# Surrogate-model predictions for materials that may not exist (not calculations)

With ML-r2SCAN+rVV10, we obtain for Y21.7Hf9.9La5.3Al1.1O62 glass (remark: a learned potential made the glass) a formation energy per atom (E_form) of -3.77 eV/atom.